A fitted model's guesses for materials that may not exist (not calculations)

Compound & Functional & Remark & Schottky barrier Φn [eV] \\
\hline
PrHg(110) [Pm-3m]/AlSb(111)B [F-43m], coincidence cell 2 & ML-r²SCAN+rVV10 with HSE06 band edges & this method failed a lab check; 4f levels left out & 0.85 \\
NbIr(110) [P4/mmm]/GaP(110) [F-43m] & ML-r²SCAN+rVV10 with HSE06 band edges & this method failed a lab check & 1.11 \\
Cmcm ZrSi2(010) on F-43m InP(110) & ML-r²SCAN+rVV10 with HSE06 band edges & this method failed a lab check & 0.48 \\
TiSi(001) [Pnma]/AgGaS2(103) [I-42d] & ML-r²SCAN+rVV10 with HSE06 band edges & this method failed a lab check & 0.87 \\
YB2(11-20) [P6/mmm]/Gd2O3(110) [Ia-3] & ML-r²SCAN+rVV10 with HSE06 band edges & this method failed a lab check; 4f levels left out & 1.15 \\
NbN(100) [Fm-3m]/Ba3P2O8(0001) [R-3m] & ML-r²SCAN+rVV10 with HSE06 band edges & this method failed a lab check & 3.35 \\
Nb3S4(10-10) [P63/m]/ThS2(001) [Pnma] & ML-r²SCAN+rVV10 with HSE06 band edges & this method failed a lab check & 0.17 \\
NdGa2(10-12) [P6/mmm]/Al2O3(100) [C2/m] & ML-r²SCAN+rVV10 with HSE06 band edges & this method failed a lab check; 4f levels left out & 1.34 \\
TiN(100) [Fm-3m]/MgSiAs2(101) [I-42d] & ML-r²SCAN+rVV10 with HSE06 band edges & this method failed a lab check & 0.85 \\
Pt(100) [Fm-3m]/CdP2(100) [Pna21] & ML-r²SCAN+rVV10 with HSE06 band edges & this method failed a lab check & 1.07 \\
P63/mmc Os(0001) on Pnma ScAlO3(100) & ML-r²SCAN+rVV10 with HSE06 band edges & this method failed a lab check & 2.62 \\
TiN(100) [Fm-3m]/4H SiC(0001)A & ML-r²SCAN+rVV10 with HSE06 band edges & this method failed a lab check & 1.76 \\